an ML model of the study of a defect (r2SCAN+rVV10, against HSE06's band edges) gives a Mn_In center in ZnInAsSe (space group R3m) (remark: further charges may be stable) a defect's formation energy in mid-gap, under the growth that favours it of 0.6 eV.